Estimates, from a fitted model

# ML-estimated fundamental band gap [electronvolts]; ML-estimated enthalpy of formation [eV/at.]; ML-estimated elastic modulus E [gigapascals]
Sn0.95PdSe4N0.05: 0.86 -0.32 44.4
Li0.77Ag0.23InSe2: 1.90 -0.84 41.0
CaIrLu2O6 [No. 14]: 0.83 -2.88 166
Ge4P4Ru: 1.46 -0.33 173
Ag2ClIO3: 2.80 -0.40 23.1
BrCuHgO: 2.09 -0.55 30.5
tellurium disulfide: 1.82 0.00 30.1
Ga2HgS3.2Se0.8: 2.61 -0.71 60